Surrogate-model predictions for materials that may not exist (not first-principles results).

formula  theory  remark  n-SBH [eV]
ML PbI2 on a Pt(100) electrode  ML-r2SCAN+rVV10 with HSE06 band edges  this method failed a lab check  0.93
monolayer BiOBr on RhTe2  ML-r2SCAN+rVV10 with HSE06 band edges  this method failed a lab check  0.23
ML PdSe2 on a TiN(110) electrode  ML-r2SCAN+rVV10 with HSE06 band edges  this method failed a lab check  0.98
monolayer α-In2Se3 (octahedral In down) on Pd(111)  ML-r2SCAN+rVV10 with HSE06 band edges  this method failed a lab check  -0.20